These calculated values have been blurred a little, so none is exact.

The approximate r2SCAN with HSE06 band edges value of the hole injection barrier for MoAl$_5$ on a 4H-SiC(0001) substrate (remark: this method failed its lab check) is 1.61 eV.
Note that the approximate PBE0 ε(2+/+) − E$_v$ for a substitutional F impurity at the O site next to a substitutional Zr impurity at the La site (F$_\text{O}$–Zr$_\text{La}$) in hexagonal lanthanum oxide (#164) is about 5.01 eV.
Checked the approximate r2SCAN+rVV10 with HSE06 band edges E$_c$(HfSeS) - E$_c$(WSeS) for monolayer HfSeS stacked on monolayer WSeS and got -0.9 eV.
Turning to Si on Al's site next to interstitial N in wurtzite AlN (P63mc), the approximate PBE0 ε(2+/+) − E$_v$ amounts to about 2.1 eV.
Note that the approximate hybrid DFT (HSE06) 2D migration barrier in the (0 0 1) plane for interstitial Pd (Pd$_\text{i}$) diffusion in wurtzite beryllium oxide (q=0) is about 0.61 eV.
The approximate hybrid DFT (HSE06) data give the binding energy of the complex for As$_\text{C}^{+}$ + S$_\text{C}^{2+}$ -> (As$_\text{C}$–S$_\text{C}$)$^{3+}$ (energy cost of separating the pair) for a substitutional As atom next to a substitutional S atom (As$_\text{C}$–S$_\text{C}$) in cubic diamond (carbon) (remark: As_C–S_C(+3) may not be converged) as -3.26 eV.
System: a substitutional P impurity at the S site next to a substitutional Ti impurity at the Mo site (P$_\text{S}$–Ti$_\text{Mo}$) in 2H-molybdenum disulfide; functional: approximate hybrid DFT (HSE06); binding energy of the complex for neutral pair from neutral constituents (energy cost of separating the pair): about -0.54 eV.
If you need the interfacial segregation energy relative to bulk AlN for B in place of Al or Ga at the interface of AlN on GaN(0001) (0.71×10¹⁴ per cm²), approximate DFT (r2SCAN) gives -0.5 eV.
Turning to YGa2 on GaN(000-1) (remark: this method failed its lab check), the approximate r2SCAN with HSE06 band edges electron injection barrier amounts to about 0.4 eV.
We consider the Cu host with Pd solute at T = 550 K, for which the approximate DFT (r2SCAN) ΔE$_{seg}$ (deepest site) is -0.09 eV.
System: Re migration by the vacancy mechanism in Ti (P63/mmc, hcp, on Ti's site, paired with a vacancy of Ti); functional: approximate DFT (r2SCAN); diffusion activation energy: about 3.9 eV.
For Al on Si's site next to interstitial Co in diamond cubic Si (Fd-3m), the approximate hybrid DFT (HSE06) binding energy of the complex for neutral pair from neutral constituents (energy cost of separating the pair) is about 1.75 eV.
